Calculated results with some random noise added

baddeleyite (ZrO2), Ca-C pair (Ca_Zr–C_O)
functional: approximate HSE06
remark: the host may rearrange around Ca_Zr(0)
binding energy of the complex for neutral pair from neutral constituents (isolated defects minus complex): 5.04 eV

alpha-quartz SiO2 (space group P3221), H-As pair (H_i–As_Si)
functional: approximate HSE06
binding energy of the complex for E_F at midgap (isolated defects minus complex): 2.22 eV

tetragonal HfSiO4 (space group I41/amd), Ti-P pair (Ti_Hf–P_Si)
functional: approximate HSE06
binding energy of the complex for (P_Si–Ti_Hf)⁻² formed from P_Si⁻¹ + Ti_Hf⁻¹ (isolated defects minus complex): -0.21 eV

4H-SiC (space group P63mc), Ge on Si's site next to interstitial O
functional: approximate HSE06
binding energy of the complex for (Ge_Si–O_i)⁰ formed from Ge_Si⁰ + O_i⁰ (isolated defects minus complex): 0.03 eV

alpha-Al2O3 (space group R-3c), vacancy-Ga pair (Vac_Al–Ga_Al)
functional: approximate HSE06
remark: Ga_Al–v_Al(+3) can rearrange into a lower defect; Ga_Al–v_Al can rearrange into a lower defect; v_Al(+2) can rearrange into a lower defect; the host may rearrange around v_Al(+2); v_Al can rearrange into a lower defect
binding energy of the complex for (Ga_Al–Vac_Al)⁺³ formed from Ga_Al⁺¹ + Vac_Al⁺² (isolated defects minus complex): -0.47 eV

β-Ga2O3 (space group C2/m), Fe on Ga's site next to Sn on Ga's site
functional: approximate HSE06
binding energy of the complex for neutral pair from neutral constituents (isolated defects minus complex): 0.66 eV

monoclinic HfO2 (space group P21/c), N on O's site next to interstitial H
functional: approximate HSE06
binding energy of the complex for E_F at midgap (isolated defects minus complex): 0.46 eV

rutile GeO2 (space group P42/mnm), vacancy-Si pair (Vac_Ge–Si_Ge)
functional: approximate HSE06
remark: Si_Ge–v_Ge(-4) may not be converged; Si_Ge–v_Ge can rearrange into a lower defect; v_Ge(-4) may not be converged; v_Ge can rearrange into a lower defect
binding energy of the complex for E_F at the CBM (isolated defects minus complex): 0.2 eV